At the ML-r2SCAN+rVV10 level, amorphous hafnium aluminum oxynitride (Al/(Hf+Al) = 0.06, N/(N+O) = 0.5) (remark: a learned potential made the glass) shows a density of 9.84 g/cm3.

According to an ML model of a dielectric-dependent hybrid + SOC, the β-In₀.₂₅Ga₁.₇₅O₃/β-In₀.₅Ga₁.₅O₃ heterojunction on a (2̄01) β-AlGaO₃ substrate (remark: this method failed a lab check) has a conduction band lineup (β-In₀.₅Ga₁.₅O₃ measured from β-In₀.₂₅Ga₁.₇₅O₃) of -0.17 eV.

According to ML-r2SCAN, orthorhombic AlBaF₅ [P2₁2₁2₁] has a static k value of 8.1.

At the ML model of a dielectric-dependent hybrid + SOC level, β-Al0.75Ga1.25O3/β-AlGaO3 on β-Al0.25Ga1.75O3(010) (remark: this method failed a lab check) shows a valence band lineup (β-Al₀.₇₅Ga₁.₂₅O₃ measured from β-AlGaO₃) of 0.03 eV.